AuSn4(110) (Ccce) deposited on CdCN2(01-12) (R-3m) by ML-r2SCAN+rVV10 → smallest cross-interface atomic separation 2.38 Å
SrHg(110) (Pm-3m) deposited on Pt3Ge2(001) (Pnma) by ML-r2SCAN+rVV10 → smallest cross-interface atomic separation 2.73 Å
Na(111) (Im-3m) deposited on KZnF3(100) (Pm-3m) by ML-r2SCAN+rVV10 → smallest cross-interface atomic separation 2.32 Å
Pm-3m SmRh(100) on P63/mmc MoTe2(0001) by ML-r2SCAN+rVV10 → smallest cross-interface atomic separation 2.57 Å
Cu2GeS3(010) (Cc) deposited on MoTe2(0001) (P6_3/mmc) by ML-r2SCAN+rVV10 → smallest cross-interface atomic separation 3.40 Å
I4/mmm Na2HgO2(001) on P63/mmc MoSe2(0001), fit 2 by ML-r2SCAN+rVV10 → smallest cross-interface atomic separation 3.11 Å
CaO(100) (Fm-3m) deposited on CuI(110) (F-43m) by ML-r2SCAN+rVV10 → smallest cross-interface atomic separation 1.86 Å
R-3c GaF3(01-12) on Pm-3m RbGeI3(110) by ML-r2SCAN+rVV10 → smallest cross-interface atomic separation 2.41 Å